In place of calculations or measurements, all entries below give a machine-learned model's estimate of what the named method would yield. Some random noise has been added.

For the work of separation (relaxed, with the impurity staying on whichever surface gives the lower energy) of the Cd(0001)-on-V-ended VB2(0001) (aluminium diboride structure) interface carrying 0.57 ML of O (remark: not checked against measurements), ML-predicted r2SCAN yields 0.9 J/m².
The segregation energy (dopant energy at the best interface site minus that inside the semiconductor) for a single Pt interstitial at the junction of V3B2 and Si(111) (remark: an idealized interface), according to ML-predicted r2SCAN, is about -2.70 eV.
The ML-predicted HSE06 result for the total binding energy (energy released on assembling the neutral cluster from isolated neutral defects) of a monovacancy with one Zn and three Be substituted in its first shell in Si is 5.84 eV.
According to ML-predicted r2SCAN, the solute segregation energy (energy with the dopant at its preferred interface site less that with it in the semiconductor) for Cr at an interstitial site at the junction of BaSi and Si(001) (remark: an idealized interface) equals -1.6 eV.
Entry for a single Na interstitial where Mo (bcc) meets Si(111) (remark: an idealized interface): ML-predicted r2SCAN segregation energy per atom (most stable interface position minus a position inside the semiconductor) = -1.1 eV.
Within the ML-predicted HSE06 approximation, the defect-pair binding energy (all species neutral, positive for attraction) for an extra Au atom between lattice sites paired with a single Zn interstitial at nearest-neighbour distance in InGaZnO4 (P2/m) takes the value 0.6 eV.
Turning to SiGe, ordered as zinc blende (the real alloy is random) containing one vanadium atom in an interstitial position and Re substituting for Ge as nearest neighbours, the ML-predicted HSE06 defect-pair binding energy (all species neutral, positive for attraction) amounts to 2.0 eV.
With the ML-predicted r2SCAN functional, the interface segregation energy (referenced to the dopant inside the semiconductor, negative if the best interface site attracts it) for an interstitial Pd atom sitting between the Pt2Si (ThH2 type) film and the Si(110) surface (remark: an idealized interface) works out to -0.7 eV.
With ML-predicted r2SCAN, the interfacial segregation energy for an interstitial Na atom at the PtIn2/Si(111) interface (remark: an idealized interface) is -1.85 eV.
ML-predicted HSE06 predicts the pair binding strength (energy by which the neutral pair lies below its separate neutral constituents) for O at a site normally held by Si directly beside C at an interstitial site in SiGe, ordered as zinc blende (the real alloy is random) to be 2.7 eV.
As for hexagonal La2O3 with one Se atom in place of a host O atom sitting right next to As occupying one O site, the pairing energy (isolated neutral defects minus neutral pair, positive if bound) with ML-predicted HSE06 comes out at -1.5 eV.
Going by ML-predicted HSE06, the trapping energy (energy released when the neutral cluster binds one more neutral interstitial) for Hf at an interstitial site added to a cluster of two As substituted next to a vacancy in silicon should be 3.0 eV.
[ML-predicted r2SCAN] The best-site segregation energy (interface minus semiconductor interior) for Sn substituting for Si at the interface of TaAl3 on Si(001) (remark: an idealized interface) is 0.1 eV.
[ML-predicted r2SCAN] The segregation energy (minimum dopant energy over interface sites minus its energy within the semiconductor) for the Pd2Ge (Fe2P type)/Si(111) heterointerface hosting Ga at a site normally held by Si (remark: an idealized interface) is -1.1 eV.
For bixbyite-type Y2O3(110) coated with Ir(001), with F impurities at 5.1e14 cm⁻² at the boundary (remark: this method failed a lab check: a work of adhesion's change between two substrates), the relaxed separation work expected from ML-predicted r2SCAN+rVV10 is 2.0 J/m2.
Using ML-predicted HSE06, we find that the binding energy (drop in energy from two distant neutral defects to one neutral pair) for substitutional B on the Si site and substitutional In on the Si site side by side in ZrSiO4 is 0.6 eV.
Result for one Ru atom in an interstitial position at the buried interface of amorphous Ti0.8Si0.2O2-covered SiGe(001) (remark: an idealized interface; a learned potential made the glass), ML-predicted r2SCAN level, interfacial segregation energy (energy at the preferred interface site, taking the semiconductor interior as zero): about 0.31 eV.
The ML-predicted r2SCAN impurity-modified work of separation for Co(0001) bonded to rock salt-type TiN(110) with 7.9 atoms/nm² of P in between (remark: not checked against measurements) is about 2.1 J/m2.
